Approximate values: calculated results with some random noise added.

The approximate r²SCAN+rVV10 with HSE06 band edges result for the valence band offset ΔE_v (positive if lower in Mo0.5W0.5S2) of a Mo0.5W0.5S2/MoTe2 heterobilayer (remark: this method failed a lab check: barrier for holes) is 0.93 eV.
If approximate r²SCAN is used for the junction between the In0.5Ga0.5As layer and the underlying (001)-oriented InP, the resulting conduction band offset ΔE_c (positive if lower in InP) is about -0.50 eV.
In this work, the conduction band offset ΔE_c (positive if lower in In0.8125Al0.1875Sb) for the InAlSb (In content 81.25%)–InAlSb (In content 62.5%) heterointerface, pseudomorphic on In0.8125Al0.1875Sb(001) at the approximate HSE06 + SOC level is 0.2 eV.
For the vanadium–vacancy pair moving on the Ru sublattice in hcp ruthenium (#194), approximate r²SCAN gives the E_mig for 3D diffusion as about 2.05 eV.
Modelling silicon contacted by amorphous Pt0.50Si0.50 (sample 1) with Sb in place of Si at site 2 of plane 4 (4 neighboring Si atoms) with approximate HSE06 + SOC, one finds that the energy of segregation from the bulk is about -0.80 eV.
Approximate HSE06 binding energy of the complex (positive if bound) for B_Ga^× + V_Ga′ -> (B_Ga–V_Ga)′ for B_Ga-V_Ga in wurtzite gallium nitride (remark: B_Ga–v_Ga can rearrange into a lower defect): 0.62 eV.
